Estimates from a network trained on simulations for possibly hypothetical materials

ML-r²SCAN run on orthorhombic NiCr₂Ti₆NO₂ [Pnnm, No. 58] finished: Debye velocity = 4.99 km/s
ML-r²SCAN run on monoclinic TiBaGeO₅ [C2/c, No. 15] finished: Debye velocity = 3.50 km/s
ML-r²SCAN run on AgScSe2 [P-1] finished: Debye velocity = 2.17 km/s
ML-r²SCAN run on trigonal YDyO₂S [P3m1, No. 156] finished: Debye velocity = 3.68 km/s
ML-r²SCAN run on orthorhombic CaSi₂O₅ [Pbam, No. 55] finished: Debye velocity = 6.23 km/s
ML-r²SCAN run on tetragonal Pt₅MgSi [P4/mmm, No. 123] finished: Debye velocity = 2.59 km/s
ML-r²SCAN run on cubic Ir₃Sr₂O₉ [I23, No. 197] finished: Debye velocity = 2.75 km/s
ML-r²SCAN run on orthorhombic Nb₃CuTi₂ [Pmm2, No. 25] finished: Debye velocity = 2.49 km/s
ML-r²SCAN run on cubic Pt₂La [Fd-3m, No. 227] finished: Debye velocity = 2.32 km/s
ML-r²SCAN run on trigonal InZnPuF₆ [P312, No. 149] finished: Debye velocity = 1.57 km/s
ML-r²SCAN run on orthorhombic CuLaPO [Cmcm, No. 63] finished: Debye velocity = 3.25 km/s
ML-r²SCAN run on tetragonal Al₃Hf [I4/mmm, No. 139] finished: Debye velocity = 4.23 km/s